Estimates, from a fitted model

Columns: ML-estimated Debye temperature [kelvin]; ML-estimated melting point [K]; ML-estimated room-temperature thermal conductivity [W/(m K)]; ML-estimated modulus of compression [GPa]
Nb₀.₈As₀.₂ = 359 2129 11 190
Sn₅Si₄ = 305 834 18 63
Ba₂MnNbSe₆ = 194 1416 0.58 46
Cmcm YSi₆As₆ = 362 1255 4.9 64
NaSn₃Br₇ = 136 552 0.41 17
NbS0.85Rh1.15 = 310 1647 3.9 190
DyRh₄P₄ = 384 1751 14 170
MnP₂ = 709 1405 14 140
Mn2.15IrPt4B2 = 268 1553 10 230
LaCo₄P₁₂ = 615 1602 9 150
Zr₅In₁.₂Sn₂.₈Rh₂ = 299 1784 6.4 130
I4/mmm Sr₂Pd₂P₂OF₂ = 257 1302 3.5 79
CInNi₃ = 324 1382 16 170
NdTi3Cu6 = 320 1224 15 110
SrGdFe₃SbP₁₂ = 506 1382 3.6 110
TbMoTi = 219 1537 13 90
LiYbMo₂O₈ = 382 1548 3.0 90
SnZrO3 = 297 1443 6.2 27
ZrFeP = 468 2079 9 170
Fd-3m TiNi₂O₄ = 584 2058 7.1 190
LaSbIr₄ = 230 2025 6.8 190
LiCeBi = 190 1518 1.8 45
Sr₆Ta₆SiO₂₃ = 408 1868 1.5 140
SrNi2As1.84Sb0.16 = 243 1432 16 60